1. TiNi2Ga on diamond(111): ML-r²SCAN with HSE06 band edges (remark: this method failed a lab check) p-type SBH 1.23 eV
2. V2C on β-Ga2O3(010): ML-r²SCAN with HSE06 band edges (remark: this method failed a lab check) p-type SBH 3.96 eV
3. NbNi3 on Si(110), with segregated Sr: ML-r²SCAN with HSE06 band edges (remark: this method failed a lab check) p-type SBH 0.72 eV
4. TiCu2Al on AlN(000-1): ML-r²SCAN with HSE06 band edges (remark: this method failed a lab check) p-type SBH 3.39 eV